At the ML-r²SCAN+U and HSE06 level, NiO(OH) (space group Cm) shows an optical permittivity ε_opt of 5.31. According to ML-r2SCAN, Mo3B4O15 (space group Pm) has an optical permittivity ε_opt of 3.48. At the ML-HSE06, on the structure from r²SCAN+rVV10 level, LiCuTe (space group F-43m) shows an optical permittivity ε_opt of 7.88. At the ML-HSE06 level, calcium titanium trioxide (space group R-3) shows an optical permittivity ε_opt of 4.02. At the ML-r2SCAN level, SrGa2As2O7 (space group R-3c) shows an ion-clamped dielectric constant (r²SCAN) of 3.11. At the ML-HSE06 level, Ca5Zr2N6 (space group C2/m) shows an optical permittivity ε_opt of 5.75. At the ML-r2SCAN level, RbH3PO3F (space group P21/c) shows an optical permittivity ε_opt of 2.15. At the ML-HSE06 level, AlSeO3·H2O (space group P21/c) shows an optical permittivity ε_opt of 2.92. At the ML-r²SCAN and r²SCAN+rVV10 level, Te3S2O4 (space group P-1) shows an optical permittivity ε_opt of 6.30. At the ML-r2SCAN level, KAuF4 (space group I4/mcm) shows an optical permittivity ε_opt of 2.30. According to ML-r²SCAN+rVV10 and PBEsol, RbGdS2 (space group R-3m) has an optical permittivity ε_opt of 5.04. According to ML-r2SCAN, CdGeTeO6 (space group P312) has an ion-clamped dielectric constant (r²SCAN) of 3.74.